ML estimates for known or invented materials

[ML-DFT (r2SCAN)] OCu12 (I4/mmm): plasmonic quality −ε1/ε2 at 633 nm = 0.69
[ML-DFT (r2SCAN)] ScCoAl (P-62m): plasmonic quality −ε1/ε2 at 633 nm = 0.05
[ML-DFT (r2SCAN)] La5Rh2In (I4/mcm): plasmonic quality −ε1/ε2 at 633 nm = 0.23
[ML-DFT (r2SCAN)] Ni3SbC2 (P63/mmc): plasmonic quality −ε1/ε2 at 633 nm = 0.19
[ML-DFT (r2SCAN)] Y2MgSn2 (Immm): plasmonic quality −ε1/ε2 at 633 nm = 0.00
[ML-DFT (r2SCAN)] BaSr3Pd (Pm-3m): plasmonic quality −ε1/ε2 at 633 nm = 0.67
[ML-DFT (r2SCAN)] AuMg (P63/mmc): plasmonic quality −ε1/ε2 at 633 nm = 1.51
[ML-DFT (r2SCAN)] Ca4Mg3Y (Pmm2): plasmonic quality −ε1/ε2 at 633 nm = 1.19